Estimates for ideal, clean interfaces

{"compound": "bcc W(100) grown on tetragonal W2B(001)", "method": "ML-estimated r2SCAN+rVV10", "work of separation [J/m²]": 6.18}
{"compound": "hexagonal Sr(10-10) grown on hexagonal SrCuAs(0001)", "method": "ML-estimated r2SCAN+rVV10", "remark": "this method failed a lab check: work of separation", "work of separation [J/m²]": 1.25}
{"compound": "orthorhombic TiSi(110) grown on fcc Ag(110)", "method": "ML-estimated r2SCAN+rVV10", "work of separation [J/m²]": 2.06}
{"compound": "Fm-3m ScS(100) on Pmmn Cu3Al(001)", "method": "ML-estimated r2SCAN+rVV10", "work of separation [J/m²]": 1.53}
{"compound": "Ba(110) on Si2N2O(010) (sinoite structure)", "method": "ML-estimated r2SCAN+rVV10", "remark": "this method failed its lab check", "work of separation [J/m²]": 2.15}
{"compound": "tetragonal TaO2(100) grown on hexagonal Cd(10-10)", "method": "ML-estimated r2SCAN+rVV10", "work of separation [J/m²]": 0.52}
{"compound": "hexagonal WC(10-10) grown on TaN(10-10) (P-6m2)", "method": "ML-estimated r2SCAN+rVV10", "work of separation [J/m²]": 3.21}
{"compound": "perovskite Ti3AlC(100) grown on tetragonal YB4(100)", "method": "ML-estimated r2SCAN+rVV10", "work of separation [J/m²]": 2.74}